# Machine-learning estimates for possibly hypothetical materials (not first-principles results)

[ML-r²SCAN with HSE06 band edges] monoclinic Mg2 Mo1 O4 [C2/c, monoclinic], W_Mo, growth conditions most conducive to defect formation (remark: further charges may be stable): formation energy with Fermi level in mid gap = 0.6 eV
[ML-r²SCAN] crystalline Ti3Mo on amorphous HfSiO4 (remark: a learned potential made the glass; this method failed a lab check): effective work function = 4.0 eV
[ML-HSE] monoclinic B2 Cr1 H1 Li1 O6 [C2, monoclinic]: predicted band gap = 2.3 eV
[ML-r²SCAN] HfGe5N8 [C2/m]: electronic permittivity by r2SCAN = 5.9
[ML-r²SCAN] crystalline Ru3Hf on amorphous Al2O3 (remark: a learned potential made the glass): unrelaxed work of separation = 2.9 J/m²
[ML-r²SCAN+U] rhombohedral F6 Ga1 Nb1 [R3̄, rhombohedral] (remark: without LO-TO splitting): top optical phonon = 654 cm-1
[ML-RPBE] rhombohedral C1 Hf2 P1(101̄4) slab [R3̄m, rhombohedral]: adsorption energy of H by RPBE = 0.2 eV
[ML-r²SCAN+rVV10 with HSE06 band edges] single-layer h-BN/Pd(100) (remark: this method failed a lab check): electron barrier = 2.9 eV